Every entry in this file is a machine-learned estimate of what the listed functional would return, not a calculated or measured result. Some random noise has been added.

For a system consisting of a complex of manganese in an interstitial position and boron in an interstitial position in sinoite (disilicon dinitride oxide), the ML-DFT-HSE06 binding energy E_b (positive if bound) for neutral pair from neutral constituents is about 4.0 eV.
Result for Pt3In on Si (001) with the lithium interstitial at the interface (remark: an idealized interface), ML-DFT-r2SCAN level, segregation energy (final minus initial energy as the dopant leaves the semiconductor interior for the best interface site): about -0.45 eV.
Density functional theory with ML-DFT-HSE06 puts the binding energy (positive if they attract) (between neutral defects) for the Fe-Sn pair (Fe_Si–Sn_Si) in 3C-SiC (#216) at 0.45 eV.
The predicted minimum segregation energy (interface minus semiconductor interior, at the most favourable site) for one carbon atom in an interstitial position at the interface between Mn5Ge3 and SiGe (110) (remark: an idealized interface), using ML-DFT-r2SCAN, is -2.1 eV.
ML-DFT-r2SCAN puts the interface segregation energy (referenced to the dopant inside the semiconductor, negative if the best interface site attracts it) for gallium at a site normally held by Ge at the interface between Pd5B2 (relaxed from COD 1525620) and Ge (001) (remark: an idealized interface) at about -0.8 eV.
The table lists the ML-DFT-r2SCAN bulk-to-interface segregation energy for interstitial sodium located at the Si (001)/ZrMo2 boundary (remark: an idealized interface) as about -1.33 eV.
If you need the relaxed adhesion energy (work per area to split the interface, minimized over which surface keeps the impurity) for W (110) bonded to MoN (10-11) with an amount of nitrogen equivalent to 1/4 ML in between (remark: this method has passed no lab check, and failed one on pairs that react), ML-r2SCAN+rVV10 gives about 3.90 J/m².
For the complex formed when gold at an interstitial site joins the vacancy-dopant cluster Bi4V in diamond cubic Si (Fd-3m), we find the ML-DFT-HSE06 interstitial trapping energy (energy before capture minus energy after, neutral charge states throughout) to be about 1.10 eV.
For the arsenic-manganese pair (As(O)–Mnᵢ) in monoclinic hafnium oxide, ML-DFT-HSE06 gives the complex binding energy (energy cost of separating the pair) for neutral defects as about 3.1 eV.
Within ML-DFT-HSE06, the E_bind (neutral pair from neutral constituents, energy cost of separating the pair) for the tungsten-hydrogen pair (W_Zr–H_O) in zircon-type ZrSiO₄ comes to -0.08 eV.
Within the ML-DFT-HSE06 approximation, the association energy (positive means attraction) for neutral defects for an Ag(i)-Cl(i) pair in tetragonal strontium titanium oxide (#140) takes the value about 2.8 eV.
If you need the dopant segregation energy (positive if the dopant prefers the semiconductor interior to every interface site) for interstitial niobium at the junction of YPb3 and Ge (001) (remark: an idealized interface), ML-DFT-r2SCAN gives -2.28 eV.
Method: ML-DFT-r2SCAN; property: dopant segregation energy (positive if the dopant prefers the semiconductor interior to every interface site); structure: the indium-on-Ge substitution at the junction of EuSi2 and Ge (110) (remark: an idealized interface); value: -1.00 eV.
For the interface between CuPd (110) and Mo2N (001) containing 8.3e14 atoms/cm² of fluorine (remark: this method has passed no lab check, and failed one on pairs that react), the ML-r2SCAN+rVV10 work of separation (relaxed, with the impurity staying on whichever surface gives the lower energy) is 1.27 J/m².
Within the ML-DFT-HSE06 approximation, the pair binding energy (neutral defects, > 0 is attractive) for the complex formed by magnesium substituting for germanium and the copper interstitial in zinc-blende Si0.5Ge0.5 (F-43m, an ordered alloy) takes the value about 2.0 eV.
At the ML-r2SCAN+rVV10 level, the relaxed film-substrate work of separation for Ti2N (111) covered first with hydrogen impurities at 5.2e14 cm⁻² and then with W (110) (remark: this method has passed no lab check, and failed one on pairs that react) is about 2.99 J/m².
For the binding energy (neutral pair from neutral constituents, energy released on pairing) of a complex of a Sc interstitial and a substitutional Pt dopant in silicon-I, ML-DFT-HSE06 yields 1.7 eV.
The ML-DFT-r2SCAN result for the segregation energy (minimum dopant energy over interface sites minus its energy within the semiconductor) of a substitutional sulfur atom at the plane of contact between VGe2 and Si (110) (remark: an idealized interface) is -2.9 eV.
